Estimated by a model fitted to DFT

| Crystal | Theory | Remark | Work of separation [J/m²] |
|---|---|---|---|
| I4̄2d CuAlS₂ (101) deposited on Pnnm RuP₂ (010) | ML-r2SCAN+rVV10 | - | 0.99 |
| P21/m MoTe2(001) on P63/mcm Mn5Ge3(10-10) | ML-r2SCAN+rVV10 | - | 0.76 |
| Pbcn V₂C (010) deposited on R3̄m Sb (0001) | ML-r2SCAN+rVV10 | - | 1.84 |
| Pnma GdGaO₃ (001) deposited on Pm3̄m SrMnO₃ (110) | ML-r2SCAN+rVV10 | - | 2.68 |
| Pm3̄m NiAl (110) deposited on R3̄m BaTiF₆ (101̄0) | ML-r2SCAN+rVV10 | this method failed a lab check: work of separation | 0.37 |
| P4/mmm CoPt (001) deposited on Im3̄m Ta (110) | ML-r2SCAN+rVV10 | - | 6 |
| Pnnm Pd₂B (110) deposited on F4̄3m TbNiSb (110) | ML-r2SCAN+rVV10 | this method failed a lab check: work of separation | 2.38 |
| Cmcm Zr₃AlN (021) deposited on C2/c BiO₂ (111) | ML-r2SCAN+rVV10 | this method failed a lab check: work of separation | 7.86 |
| C2/m CoGe (110) deposited on Im3̄m Cr (100) | ML-r2SCAN+rVV10 | - | 3.99 |
| P4₂/m PdS (001) deposited on Fm3̄m SrSe (100) | ML-r2SCAN+rVV10 | - | 0.86 |
| Ag (111) deposited on Y-terminated YB₂ (112̄1) | ML-r2SCAN+rVV10 | this method has passed no lab check, and failed one on pairs that react | 1.65 |
| Fm3̄m Pd (100) deposited on Fm3̄m InTe (100) | ML-r2SCAN+rVV10 | - | 2.39 |
| P6̄2m Pd₂Si (101̄0) deposited on R3̄m B (101̄1) | ML-r2SCAN+rVV10 | this method failed a lab check: work of separation | 3.07 |
| P6₃/mmc Nb₄AlC₃ (0001) deposited on F4̄3m CdTe (100) | ML-r2SCAN+rVV10 | this method failed a lab check: work of separation | 2.06 |
| Pnma ThSe2(101) on R-3m KDyS2(10-14) | ML-r2SCAN+rVV10 | - | 0.4 |
| P4/mmm CoPt (100) deposited on P6₃/mmc Re (101̄1) | ML-r2SCAN+rVV10 | - | 5.18 |
| P3̄m1 TiTe₂ (0001) deposited on I4/mmm KrF₂ (101) | ML-r2SCAN+rVV10 | this method failed a lab check: work of separation | 0.42 |
| P4/mmm MnPd (101) deposited on P6̄2m TaN (101̄0) | ML-r2SCAN+rVV10 | - | 3.62 |
| Pm3̄m LaSn₃ (110) deposited on P4₁32 Ta₃Al₂C (100) | ML-r2SCAN+rVV10 | - | 2.57 |
| Fm3̄m Mg₂Sn (110) deposited on I222 Ag₂BaSnS₄ (001) | ML-r2SCAN+rVV10 | - | 0.94 |
| Fd3̄m Ge (100) deposited on R3̄m CdCl₂ (0001) | ML-r2SCAN+rVV10 | - | 0.19 |
| I4/mcm Ta2Ni(110) on P21/c Ba2Bi2O5(10-1) | ML-r2SCAN+rVV10 | this method failed a lab check: work of separation | 3.38 |
| P-62m Pd2Si(0001) on Fm-3m Pt(111) | ML-r2SCAN+rVV10 | - | 3.69 |
| P-3m1 Mg3Nb6O11(0001) on C2/c GdNbO4(110) | ML-r2SCAN+rVV10 | - | 2 |
| Fm3̄m Fe₃Al (100) deposited on Immm LiC (011) | ML-r2SCAN+rVV10 | this method failed a lab check: work of separation | 1.95 |
| Pm-3n Mo3Ga(100) on Pa-3 MgTe2(100) | ML-r2SCAN+rVV10 | this method failed a lab check: work of separation | 2.52 |
| P6̄m2 NbN (101̄0) deposited on R3̄m RbHoO₂ (0001) | ML-r2SCAN+rVV10 | this method failed a lab check: work of separation | 0.58 |
| Pt3Sn(111) on TiAl-ended Ti3AlN(001) (antiperovskite structure) | ML-r2SCAN+rVV10 | this method has passed no lab check, and failed one on pairs that react | 3.73 |
| Im3̄m W (110) deposited on Fm3̄m LaSe (100) | ML-r2SCAN+rVV10 | - | 1.98 |
| P4̄m2 HgCdTe₂ (100) [zincblende (110)] deposited on P4₂/mnm ZnF₂ (110) | ML-r2SCAN+rVV10 | - | 0.62 |
| Fm3̄m HfN (100) deposited on Cmcm Hf₃AlN (010) | ML-r2SCAN+rVV10 | - | 2.82 |
| Cmcm Zr3AlN(021) on Pmmn TaNi3(001) | ML-r2SCAN+rVV10 | - | 4.39 |